Machine-learning estimates for real and hypothetical materials (not first-principles results):

We ran ML-r²SCAN on Co1 Er1 N1 [#123] (remark: 4f moments left out) and found that its energy gain of the FM state over the most stable alternative spin configuration is -26 meV per magnetic atom.
We ran ML-r²SCAN shifted to the HSE06 gap on LiCrSeS [P63mc] and found that its long-wavelength refractive index is 2.81.